Values estimated by a neural network (not first-principles results):

ScAsSe2S2 (P-1) | ML-r2SCAN+rVV10 and r2SCAN | electron polaron binding: 30 meV
monoclinic Au<sub>6</sub>TiZr (C2/m) | ML-r²SCAN | Poisson ratio: 0.371
rhombohedral Zr<sub>2</sub>N (R-3m) | ML-r²SCAN | density: 6.63 g/cm³
Pd3Au4Mg2 (C2/m) | ML-r²SCAN | interband ε2 (5 eV): 5.01